Crystal & Theory & Remark & Φ$_{Bn}$ [eV] \\
\hline
Ni(111) contact to 1L-HfSe$_{2}$ & ML-r2SCAN+rVV10 with HSE06 band edges & this method failed a lab check & 0.23 \\